These calculated values have been blurred a little, so none is exact

approximate HSE06 run on baddeleyite-type HfO2, Sn_Hf-H_i complex finished: transition level above valence band (-1/-3) = 4.7 eV
approximate HSE06 run on alpha-Al2O3, Hf on Al's site (remark: some electrons of Hf_Al(-2) may be the host's own) finished: -1/-2 level relative to the VBM = 8.37 eV